Estimated by a model fitted to DFT

Task: estimate the estimated r2SCAN+rVV10 result for the α-Ti3AlC2 (0001)/face-centered cubic Rh (111) interface.
Answer: ideal work of separation 5.91 J m⁻²

Q: What does estimated r2SCAN+rVV10 give for the FeB-type TiB (001)/cubic PdCu3 (110) interface?
A: The ideal work of separation is 3.85 J m⁻².

Task: estimate the estimated r2SCAN+rVV10 result for the cubic TaC (100)/rhombohedral B6As (10-11) interface (remark: this method failed a lab check: work of separation).
Answer: ideal work of separation 1.58 J m⁻²

Q: What does estimated r2SCAN+rVV10 give for the cubic LaRh2 (110)/tetragonal Zr3Te (100) interface?
A: The ideal work of separation is 3.53 J m⁻².